# ML estimates for possibly hypothetical materials (not first-principles results)

With ML-r2SCAN with HSE06 band edges, we obtain for a substitutional Zn impurity at the Be site (ZnBe) in BeLiN [P2_1/c, #14] (remark: further charges may be stable) a (+/0) CTL below the CBM of 3.47 eV.